| Compound | Symmetry | Case | Theory | Result |
|---|---|---|---|---|
| film of SrN2O6(110) on Sr2Ta2O7(010) | - | - | ML-r2SCAN+rVV10 with HSE06 band edges | valence band offset Ev(SrN2O6) − Ev(Sr2Ta2O7) -1.28 eV |
| BaYMnSe4 | P-1 | - | ML-r2SCAN+rVV10 | mh* 1.39 m_e |
| Mg3P2 | R3c | at 300 K | ML-DFT-r2SCAN | lattice thermal conductivity κ_pure of isotopically pure material 4.1 W/m-K |
| BiNi3O6 | Pnma | - | ML-DFT-HSE06 | estimated band gap 0.17 eV |